ML estimates for known or invented materials

Crystal; Space group; Method; Predicted VBM–CBM gap [eV]
Sr3Zr2V3B3Rh3; Pmm2; ML-r2SCAN; 0.00
CaPd3Au2; P6/mmm; ML-r2SCAN; 0.00
LiAsO2; Cc; ML-r2SCAN+rVV10; 3.46
Bi4SnTe7; P-3m1; ML-optB86b-vdW; 0.29
Rb2RhHg; Cmcm; ML-r2SCAN; 0.00
ZrMn7Ag14Au2; Imm2; ML-r2SCAN; 0.00
LiCu2P; P63/mmc; ML-r2SCAN; 0.00
Fe2IrAg; F-43m; ML-r2SCAN; 0.00
CsBaGaF6; P312; ML-r2SCAN; 6.87
Ti3Al3Fe2Pd24; P-6m2; ML-r2SCAN; 0.00
NaTiO(PO4); Pna21; ML-r2SCAN; 3.63
Cd2Y3RhO8; R-3m; ML-r2SCAN+U; 1.93
Ni7GaAs2; I4/mmm; ML-r2SCAN; 0.00
BaPt3Ag2; P6/mmm; ML-r2SCAN; 0.00
Li6CuY4O10; P-1; ML-r2SCAN; 1.43
BaLaO2; R3m; ML-r2SCAN; 0.00